Formula	Space group	Functional	Birefringence
Al$_{10}$BeO$_{16}$	R3m	ML-r2SCAN meta-GGA	0.008
YPaS4	R-3m	ML-r2SCANh, of the electrons alone, at long wavelengths	0.063
Gd2HfO5	Pnma	ML-HSE06 hybrid DFT	0.023
ClBaPdH3	P63/mmc	ML-r2SCAN meta-GGA	0.374
RbC4O4N3H2	P-1	ML-HSE06 hybrid DFT	0.345
ordered Sr$_{0.5}$Ca$_{0.5}$Ga$_2$S$_4$	R3	ML-r2SCAN meta-GGA	0.071
Co$_4$Fe$_6$BaF$_{29}$	Cmcm	ML-r2SCAN+U and HSE06	0.023
SnH$_4$	I4/mmm	ML-HSE06 hybrid DFT	0.040
Sr2PI	R-3m	ML-r2SCAN and r2SCAN+rVV10	0.045
Ti$_2$HfMg$_3$N$_6$	P$\bar{1}$	ML-r2SCANh, of the electrons alone, at long wavelengths	0.459
Na2PdF6	P-3m1	ML-r2SCAN meta-GGA	0.048
AlKO$_2$	Pbca	ML-r2SCAN, of the electrons alone, at long wavelengths	0.006